Estimated by a model fitted to DFT

surrogate r2SCAN+rVV10 predicts that Fm-3m Rb2O(110) on F-43m GaP(110) has a work of separation (WoS) of 0.58 J m⁻².

surrogate r2SCAN+rVV10 predicts that P4/mbm Mo3B2(110) on P63/mmc NbSe2(0001) has a work of separation (WoS) of 2.39 J m⁻².

surrogate r2SCAN+rVV10 gives CuSe₂(010) deposited on LiCl(100) (remark: this method failed a lab check: work of separation) a work of separation (WoS) of 0.22 J m⁻².

surrogate r2SCAN+rVV10 gives KAs(010) deposited on CaIr₂P₂(0001) a work of separation (WoS) of 0.88 J m⁻².

surrogate r2SCAN+rVV10 predicts that ZrNi₃(10-10) deposited on RbTmO₂(10-11) (remark: this method failed a lab check: work of separation) has a work of separation (WoS) of 1.53 J m⁻².

surrogate r2SCAN+rVV10 predicts that Cu₃TaSe₄(110) deposited on InSb(110) has a work of separation (WoS) of 0.55 J m⁻².

surrogate r2SCAN+rVV10 gives BaNb₄O₆(100) deposited on WSi₂(101) a work of separation (WoS) of 2.58 J m⁻².

surrogate r2SCAN+rVV10 predicts that Hf₅Si₃(10-11) deposited on Cu(100) has a work of separation (WoS) of 3.37 J m⁻².

surrogate r2SCAN+rVV10 predicts that LuMg(100) deposited on ZnGa₂Se₄(100) (remark: this method failed a lab check: work of separation) has a work of separation (WoS) of 2.47 J m⁻².

surrogate r2SCAN+rVV10 predicts that I4/mmm NbPd3(101) on Fm-3m CaO(100) (remark: this method failed a lab check: work of separation) has a work of separation (WoS) of 1.68 J m⁻².

surrogate r2SCAN+rVV10 predicts that MoC(10-10) deposited on ThSe₂(101) (remark: this method failed a lab check: work of separation) has a work of separation (WoS) of 1.06 J m⁻².

surrogate r2SCAN+rVV10 gives Ta₂C(01-11) deposited on Na(110) a work of separation (WoS) of 1.37 J m⁻².

surrogate r2SCAN+rVV10 gives LaTaO₄(001) deposited on CaGeN₂(110) a work of separation (WoS) of 1.31 J m⁻².

surrogate r2SCAN+rVV10 gives IrGe₄(10-11) deposited on Sr₂Ta₂O₇(010) (remark: this method failed a lab check: work of separation) a work of separation (WoS) of 0.54 J m⁻².

surrogate r2SCAN+rVV10 gives Zr₃O(10-11) deposited on CrB₄(100) a work of separation (WoS) of 5.71 J m⁻².

surrogate r2SCAN+rVV10 gives AgInO₂(01-12) deposited on MgO(100) a work of separation (WoS) of 0.93 J m⁻².